Neural-network predictions for known or invented materials (not simulated directly)

Calculations on Sr9ScZn2In10Pd4 in No. 12 with ML-r2SCAN yield an energy of formation of -0.58 eV per atom.